Q: What does ML-r2SCAN+rVV10 give for K$_{2}$RbSbCl$_{6}$ (#146)?
A: The mean electron mass is 2.7 m_e.

Task: estimate the ML-r²SCAN result for NaCuNb$_{3}$Cl$_{9}$ (sodium copper niobium chloride) (#2).
Answer: mean electron mass 13 m_e

Task: estimate the ML-r²SCAN result for Rb$_{6}$Bi$_{2}$O (rubidium bismuth oxide) (#148).
Answer: mean electron mass 0.20 m_e

Task: estimate the ML-r²SCAN result for La$_{6}$In$_{11}$NbO$_{28}$ (lanthanum indium niobium oxide) (#5).
Answer: mean electron mass 0.4 m_e

Task: estimate the ML-r²SCAN result for K$_{2}$Mg$_{2}$WO$_{6}$ (potassium magnesium tungsten oxide) (#12).
Answer: mean electron mass 3 m_e

Task: estimate the ML-r²SCAN result for Zn$_{3}$Mg$_{2}$SeS$_{4}$ (#8).
Answer: mean electron mass 0.23 m_e

Task: estimate the ML-r²SCAN result for EuHo2O4 (Pnma).
Answer: mean electron mass 0.8 m_e

Task: estimate the ML-r2SCAN+rVV10 result for Cs4BaZrSe6 (Pc).
Answer: mean electron mass 2.7 m_e

Q: What does ML-r²SCAN give for Hg$_{3}$Cu$_{6}$GeAs$_{2}$S$_{12}$ (#9)?
A: The mean electron mass is 0.12 m_e.

Q: What does ML-r²SCAN give for SrCu$_{2}$TiS$_{4}$ (strontium copper titanium sulfide) (#23)?
A: The mean electron mass is 1.4 m_e.

Task: estimate the ML-r²SCAN result for the sodium plutonium bromide NaPuBr₅ (P-1, #2).
Answer: mean electron mass 16 m_e

Q: What does ML-r2SCAN+rVV10 give for Hf$_{2}$CdAg$_{4}$OF$_{12}$ (#2)?
A: The mean electron mass is 0.6 m_e.

Q: What does ML-r²SCAN give for Li$_{2}$Al$_{2}$CoH$_{12}$Ir (#1)?
A: The mean electron mass is 0.8 m_e.

Task: estimate the ML-r2SCAN+U result for Fr2Mn3AgRhF18 (I-42m).
Answer: mean electron mass 9 m_e

Task: estimate the ML-r2SCAN+rVV10 result for Cs3Ba2AsS11 (P21/c).
Answer: mean electron mass 2.3 m_e

Task: estimate the ML-r2SCAN+rVV10 result for CuBa$_{2}$AsO (#11).
Answer: mean electron mass 0.7 m_e